Neural-network predictions (not calculations)

ML-HSE06 + spin-orbit coupling run on In0.9375Al0.0625Sb/Cd0.25Mg0.75Te on MgTe(001) (remark: this method failed a lab check) finished: conduction-band edge of Cd0.25Mg0.75Te above that of In0.9375Al0.0625Sb = 1.0 eV
ML-r2SCAN+U run on Al2 Cr1 Cu2 Li1 O6 (space group R-3m, no. 166) finished: shear modulus = 85 GPa
ML-HSE06 run on Ca1 F8 Mg1 V1 (space group P2/c, no. 13) finished: high-frequency dielectric constant = 2.2
ML-r2SCAN run on interface between YPb2 and Si(001), with segregated Sc finished: specific interfacial energy = 0.2 J m-2
ML-r2SCAN run on Pt5RhTe12 (space group C2/m) finished: shear modulus = 26 GPa
ML-r2SCAN run on interface between Zr2Cu and 6H-SiC(000-1) finished: specific interfacial energy = 0.8 J m-2
ML-r2SCAN run on amorphous SiO2/HfO2 gate stack with 50% Sc–50% Nd oxide dipole layer (remark: a learned potential made the glass; this method failed a lab check; the HfO2 is largely crystalline) finished: ΔVt = -0.38 V
ML-r2SCAN run on Cu1 O5 Sr4 (space group R-3m, no. 166) finished: hole eff. mass = 5 m_0
ML-r2SCAN+rVV10 with HSE06 band edges run on SrO2(001) on SrTiO3(110) finished: valence-band edge of SrO2 above that of SrTiO3 = 0.7 eV
ML-r2SCAN run on amorphous Y55N45 oxynitride with 50% N (remark: a learned potential made the glass) finished: εs = 16
ML-r2SCAN run on Nd2CuSi3 (space group Cmc21) finished: shear modulus = 63 GPa
ML-r2SCAN+rVV10 run on Ca1 Cd1 O2 (space group R-3m, no. 166), point defect V(O)⁰, in the oxygen-rich limit finished: E_form = 4.7 eV